All results below come from a machine-learned surrogate that estimates what the named method would give; none is a calculation or measurement. Some random noise has been added.

Question: For the Ca5Ge3/Si(100) interface with an interstitial Ni atom (remark: an idealized interface), what is the segregation energy per atom (most stable interface position minus a position inside the semiconductor) in surrogate r²SCAN? Answer: about -0.75 eV.
The predicted binding energy for neutral defects (energy cost of separating the pair) for Be on Ga's site next to S on P's site in zinc-blende GaP (F-43m), using surrogate HSE06, is 2.0 eV.
The entry for one S atom in an interstitial position located at the Si(110)/LaGe boundary (remark: an idealized interface) records the surrogate r²SCAN segregation energy (energy change on moving the dopant from inside the semiconductor to its most stable interface site) as -3.24 eV.
Surrogate HSE06 predicts the E_b (neutral defects, positive = bound) for the (Agᵢ–In_Si) defect complex in zincblende Si₀.₅Ge₀.₅ (chemically ordered alloy) to be 1.59 eV.
If surrogate HSE06 is used for a defect pair of a substitutional iron atom and a substitutional antimony atom in Ge, the resulting E_bind for neutral defects (energy cost of separating the pair) is 1.38 eV.
Surrogate HSE06 | the ($\mathrm{Sc_{N}}$ + $\mathrm{P_{O}}$) complex in sinoite (disilicon dinitride oxide) | binding energy E$_{b}$ for neutral defects (positive means attraction) | about 1.96 eV
With surrogate HSE06, the neutral-interstitial binding energy for a single Au interstitial held at a dopant-vacancy complex of composition P4V in diamond cubic Si (Fd-3m) is about 4.43 eV.
Going by surrogate HSE06, the E_b for neutral pair from neutral constituents (energy cost of separating the pair) for a defect pair of arsenic substituting for sulfur and bismuth substituting for sulfur in zinc-blende ZnS should be 1.3 eV.
The surrogate r²SCAN interfacial dopant segregation energy for interstitial Ti at the interface between Pt2Ge (Fe2P type) and Ge(111) (remark: an idealized interface) is -3.2 eV.
The entry for the Pd interstitial at the Si(100) face beneath a layer of V3B2 (remark: an idealized interface) records the surrogate r²SCAN dopant segregation energy (best interface site relative to the semiconductor interior, negative if the interface is preferred) as -1.6 eV.
Going by surrogate r2SCAN+rVV10, the work of separation (relaxed separated slabs minus the joined interface, per unit area, with the impurity on its preferred side) for a layer of Al(001) on a substrate of HfSi2(111) (C49 type) with H at an areal density of 5.3 nm^-2 sandwiched between them (remark: this method has passed no lab check, and failed one on pairs that react) should be 1.4 J m-2.
The trap binding energy (last interstitial only, all species neutral, positive if trapped) for diamond-cubic Ge (Fd-3m) containing the Pd interstitial attached to the Ga2V cluster, according to surrogate HSE06, is about 3.4 eV.
Surrogate HSE06 puts the binding energy (positive if they attract) (between neutral defects) for Cl_i–Pd_Zn in zinc-blende SZn at about 3.4 eV.
Applied to Ir(001) bonded to Ta2O5(110) (B-type pentoxide type) with an amount of O equivalent to 0.40 ML in between (remark: not checked against measurements), surrogate r²SCAN gives the relaxed work of separation (impurity left on the energetically preferred surface) as about 0.5 J m-2.
In this work, the interfacial dopant segregation energy for Ti at an interstitial site placed at the NiSi2-on-SiGe(100) interface (remark: an idealized interface) at the surrogate r²SCAN level is -2.6 eV.
Turning to the Y_Mo substitutional defect with a single Li adatom as its nearest neighbour in 1L MoS2, the surrogate HSE06 neutral binding energy (referenced to the two isolated neutral defects, positive if pairing is favoured) amounts to 2.19 eV.
